formula	symmetry	functional	G [GPa]
Au3NiRu3	No. 44	ML-r2SCAN	61
CoO4RhTl	No. 62	ML-r2SCAN	40.1
GaO(GeH4N2)(GeH4PO3N2)(GeH5PO3N2)2(OH)2	P1	ML-r²SCAN+rVV10	17.4
Er5Au24	I-43m	ML-r2SCAN	23.4
CuFeLaO4	P2/m	ML-r²SCAN+U	61
CsSrVSe4	P21/m	ML-r²SCAN+rVV10	9.3
ErGe11Rh2Zr3	No. 225	ML-r2SCAN	68
Pd7Ta8Zn4Zr6	No. 79	ML-r2SCAN	55
LaLuO6Sc2	No. 26	ML-r2SCAN	83
Ga2GeK2S6	No. 43	ML-r2SCAN	10.8
Fe8Pb15C	P1	ML-r2SCAN	13.3
NaO4SnY	No. 62	ML-r²SCAN+rVV10	58
C2O6Pu	No. 15	ML-r²SCAN+rVV10	24.0
NbO6Sr2V	No. 14	ML-r²SCAN+U	92
Ag3Al2Cd	No. 156	ML-r2SCAN	33.2
BCo4Lu	No. 191	ML-r2SCAN	81